Estimates for ideal, clean interfaces

Task: estimate the surrogate r2SCAN+rVV10 result for a hexagonal hafnium(101̄1)/rhombohedral aluminum carbide (0001) stack (remark: this method failed a lab check: work of separation).
Answer: W_sep 2.72 J/m2

Task: estimate the surrogate r2SCAN+rVV10 result for a tetragonal titanium trialuminide (101)/CsCl-type ErMg(111) stack.
Answer: W_sep 2.83 J/m2

Task: estimate the surrogate r2SCAN+rVV10 result for a B35 CoSn(101̄0)/cubic tantalum nitride (100) stack.
Answer: W_sep 2.28 J/m2

Q: What does surrogate r2SCAN+rVV10 give for a cubic ruthenium aluminide (100)/fcc copper(110) stack?
A: The W_sep is 4.07 J/m2.

Task: estimate the surrogate r2SCAN+rVV10 result for an emplectite BiCuS₂(001)/hexagonal YCuO₂(112̄2) stack.
Answer: W_sep 0.87 J/m2

Task: estimate the surrogate r2SCAN+rVV10 result for a tetragonal Ba₄Sb₂O(001)/orthorhombic indium phosphate (011) stack.
Answer: W_sep 1.23 J/m2

Q: What does surrogate r2SCAN+rVV10 give for Pnma Ni2Ge(101) on Pm-3m RuAl(100)?
A: The W_sep is 4.53 J/m2.

Task: estimate the surrogate r2SCAN+rVV10 result for an orthorhombic magnesium germanium nitride (100)/rhombohedral germanium telluride (112̄0) stack.
Answer: W_sep 0.92 J/m2

Task: estimate the surrogate r2SCAN+rVV10 result for P-6m2 WN(10-12) on Fd-3m LaMg2(100).
Answer: W_sep 3.21 J/m2

Task: estimate the surrogate r2SCAN+rVV10 result for a cubic barium oxide (100)/orthorhombic Sr₃As₄(110) stack.
Answer: W_sep 0.54 J/m2

Task: estimate the surrogate r2SCAN+rVV10 result for Pnma NiGe(001) on I222 Ag2BaSnS4(100) (remark: this method failed a lab check: work of separation).
Answer: W_sep 0.9 J/m2

Task: estimate the surrogate r2SCAN+rVV10 result for a tetragonal tungsten disilicide (110)/face-centered cubic actinium(111) stack.
Answer: W_sep 2.75 J/m2